Estimates, from a fitted model

For each compound: ML-estimated formation enthalpy [eV/atom]; ML-estimated volume per atom [Å^3]
UCo3, -0.16 13.47
Ag₂ThI₃F₂₁, -2.03 16.40
ThHf2F12, -4.11 14.01
Ru₃Th, -0.18 17.48
Re₀.₉₅Pa₀.₀₅O₂.₁₆H₀.₃₂, -1.62 11.24
AmCl₂, -2.38 26.5
U₁₇Si₄, -0.19 19.90
K6Na8O22U3W2, -2.53 15.66
CsUO3, -3.16 17.26
U₂Rb₂CO₉, -2.78 16.76
U₂Rb₄SiSe₁₀, -1.28 31.6
Pr2.96Th0.04Fe5O12, -2.54 12.62
UB3, -0.55 10.88
Si4U, -0.32 17.04
Pu₅Ge₃, -0.70 23.8
PoSb2Pt6, -0.29 18.27